Neural-network predictions for possibly hypothetical materials.

Task: estimate the ML-r2SCAN+rVV10 result for orthorhombic La4InBiO (Cmcm).
Answer: tensile modulus 69 GPa

Task: estimate the ML-r2SCAN meta-GGA result for monoclinic Y2Ag3BiS6 (C2/m).
Answer: tensile modulus 46 GPa